Estimates, from a fitted model

# ML-estimated ΔH_f [eV/atom]; ML-estimated highest phonon frequency [cm⁻¹]; ML-estimated volume per atom [Å³]; ML-estimated Debye temperature [K]; ML-estimated bulk modulus [GPa]
Pt1 Sn3, -0.39, 172, 22.5, 221, 90
C1 Mo1, -0.19, 591, 10.25, 756, 350
Tl2Se3, -0.23, 221, 28.1, 125, 22
O2 P1 Rb1 [Pbcm, No. 57], -2.19, 1024, 18.52, 241, 24
HYbGeO4 [Pnma], -2.50, 1610, 11.33, 429, 110
TlAgS2, -0.19, 314, 25.0, 169, 46
Br1 Li1 O3, -0.74, 823, 13.27, 322, 30
Au3Pt, 0.02, 157, 16.31, 178, 200
Sb2AsNO4, -1.10, 1042, 16.28, 247, 31
Al4 O21 P6, -2.89, 1234, 12.69, 561, 44
TbGaO3, -3.12, 681, 11.34, 511, 190
Gd1 O3 Rh1, -2.45, 639, 11.63, 414, 190
Sb2S2.9O0.1, -0.31, 391, 24.2, 212, 27
Al1 H4 Mo2 O8 P1, -1.90, 2334, 10.21, 485, 79
Tl6MoO12, -1.03, 756, 13.70, 257, 130
Sm0.95Y0.05FeS2.982, -1.49, 362, 19.50, 315, 80
Al23 Lu4 Ni6, -0.50, 367, 16.28, 453, 100
C1 Gd2 O5 [C2/c, No. 15], -3.10, 1450, 12.47, 388, 120
Ag3 La1, -0.21, 137, 22.1, 178, 65
Ag3 Nb1 O4, -1.32, 749, 14.44, 197, 90
As1 Se2, -0.11, 292, 26.0, 166, 17
Ba1 Cl2 O6, -0.89, 1010, 16.24, 234, 27
Fe1 O6 Si2 Sr1, -2.95, 1055, 11.96, 508, 110
Na1 Nd1 O2, -2.97, 447, 15.16, 401, 90